# Neural-network predictions for materials that may not exist (not simulated directly)

Calculations on the Ba-Sc-Fe compound BaSc3Fe8 in R3m with ML-DFT (r2SCAN) yield a states at the Fermi level of 0.8 per eV per atom. With ML-DFT (r2SCAN), we obtain for the Er-Ag-In-Pd compound Er3AgIn3Pd2 in P-62m a states at the Fermi level of 0.41 per eV per atom. Calculations on the Sr-Mg-Zn compound Sr5MgZn6 in Cmmm with ML-DFT (r2SCAN) yield a states at the Fermi level of 0.64 per eV per atom. Calculations on the Hf-Mg-Bi compound Hf4Mg3Bi in Pm with ML-DFT (r2SCAN) yield a states at the Fermi level of 0.54 per eV per atom. With ML-DFT (r2SCAN), we obtain for CaHf2Al18PdRu2 in P3m1 a states at the Fermi level of 0.29 per eV per atom. With ML-DFT (r2SCAN), we obtain for the Ca-In-Ga compound Ca2In6Ga in Cmmm a states at the Fermi level of 0.41 per eV per atom. Calculations on Rh8Mg2Y in C2/m with ML-DFT (r2SCAN) yield a states at the Fermi level of 0.9 per eV per atom. Calculations on the iron tantalum oxide FeTa5O8 in P4/m with ML-DFT (r2SCAN) yield a states at the Fermi level of 0.16 per eV per atom. With ML-DFT (r2SCAN), we obtain for Cu3ZnO4 in Fm-3m a states at the Fermi level of 0.14 per eV per atom. With ML-DFT (r2SCAN), we obtain for the V-In-Ni compound V6In2Ni in P-62m a states at the Fermi level of 0.67 per eV per atom. With ML-DFT (r2SCAN), we obtain for the thorium scandium cobalt telluride ThSc7Co32Te32 in I-42m a states at the Fermi level of 0.30 per eV per atom. Calculations on the Cu-Ag-Ga compound Cu2Ag3Ga in Cmmm with ML-DFT (r2SCAN) yield a states at the Fermi level of 0.28 per eV per atom.